Learned estimates of DFT results for possibly hypothetical materials:

[ML-hybrid DFT (HSE06)] amorphous Si63Mg17Sc11Y9 oxide (remark: a learned potential made the glass): predicted electronic gap counting tail states = 5.70 eV
[ML-hybrid DFT (HSE06)] amorphous lanthanum silicon oxynitride (La0.6Si0.4O1.154N0.364) (remark: a learned potential made the glass): predicted electronic gap counting tail states = 4.16 eV